Surrogate-model predictions

[ML-estimated r2SCAN+rVV10] Pnma Ni2Si(100) on Fm-3m Co(100): work of separation = 4.13 J/m²
[ML-estimated r2SCAN+rVV10] P4mm BaTiO3(110) on F-43m GaP(100): work of separation = 1.15 J/m²
[ML-estimated r2SCAN+rVV10] lanthanum phosphide (100) covered by gallium antimonide (100): work of separation = 1.16 J/m²
[ML-estimated r2SCAN+rVV10] cobalt monosilicide (100) covered by TiTc(100): work of separation = 4.86 J/m²
[ML-estimated r2SCAN+rVV10] sodium(110) covered by palladium(111): work of separation = 1.97 J/m²
[ML-estimated r2SCAN+rVV10] calcium fluoride (110) covered by SrPd2(111) (remark: this method failed a lab check: work of separation): work of separation = 0.7 J/m²
[ML-estimated r2SCAN+rVV10] Sb2Te2Se(0001) covered by KInTe2(100): work of separation = 0.24 J/m²
[ML-estimated r2SCAN+rVV10] wurtzite copper(I) iodide (11-20) covered by titanium digermanide (111) (remark: this method failed a lab check: work of separation): work of separation = 0.54 J/m²